Approximate values from a learned model for possibly hypothetical materials (not simulated directly).

[ML-r2SCAN meta-GGA] tetragonal Cs4Be3H10 [I4/mmm]: hole effective mass mh* = 1.7 m_e